{"compound": "monoclinic LaSmSiO5", "space_group": "No. 12", "method": "ML-r²SCAN", "m_h [m₀]": 2.74}
{"compound": "SmFe2Si2", "space_group": "I4/mmm", "method": "ML-r²SCAN", "electrical resistivity at 300 K [micro-ohm cm]": 19.5}
{"compound": "amorphous Sb23Ge44Sn33", "method": "ML-r2SCAN with HSE06's shift", "remark": "a learned potential made the glass; this method failed a lab check", "predicted Tauc gap [eV]": 0.27}
{"compound": "rhombohedral ScTa6Ge7N9", "space_group": "No. 166", "method": "ML-r²SCAN", "shear modulus G [GPa]": 84}
{"compound": "tetragonal Sr3W2N6", "space_group": "No. 139", "method": "ML-r²SCAN", "E_form [eV per atom]": -1.01}
{"compound": "trigonal AlV2Cu2S5", "space_group": "No. 164", "method": "ML-r2SCAN+U", "remark": "without LO-TO splitting", "top zone-centre optical mode [cm⁻¹]": 438}
{"compound": "tetragonal potassium metaperiodate", "space_group": "No. 88", "system": "Sr substitutional on K", "method": "ML-DD-RSH-CAM", "remark": "further charges may be stable", "E(+/0) - E_VBM [eV]": 5.89}
{"compound": "tetragonal Ba4In2Te2Se5", "space_group": "No. 127", "system": "Hf substitutional on In", "method": "ML-DD-RSH-CAM", "remark": "further charges may be stable", "E(+/0) - E_VBM [eV]": 2.33}
{"compound": "NaTaO3/K0.5Ag0.5NbO3 on LaAlO3(001)", "method": "an ML model of a dielectric-dependent hybrid + SOC", "remark": "this method failed a lab check", "VBO (NaTaO3 relative to K0.5Ag0.5NbO3) [eV]": -1.14}
{"compound": "monoclinic lithium indate", "space_group": "No. 14", "method": "ML-HSE06", "ion-clamped dielectric constant": 3.57}
{"compound": "non-crystalline Zn0.86Ga0.14O1.07", "method": "ML-r2SCAN+rVV10", "remark": "a learned potential made the glass", "modulus of elasticity in tension [GPa]": 89}
{"compound": "orthorhombic strontium lanthanum gallate", "space_group": "No. 19", "system": "(001)-oriented surface", "method": "ML-r²SCAN", "r2SCAN-calculated hydrogen adsorption energy ΔE_H [eV]": 0.60}
{"compound": "non-crystalline Lu0.65Al0.27Zr0.08O1.54", "method": "ML-r²SCAN", "remark": "a learned potential made the glass", "low-frequency dielectric constant": 14.3}
{"compound": "Ti2ScNiGe2", "space_group": "Pmn21", "method": "ML-r2SCAN+rVV10", "bulk modulus B [GPa]": 135}
{"compound": "YBiNi2O6", "space_group": "R3", "method": "ML-HSE06", "ion-clamped dielectric constant": 4.88}
{"compound": "tetragonal Li4NF", "space_group": "No. 88", "method": "ML-r²SCAN", "ion-clamped dielectric constant": 3.55}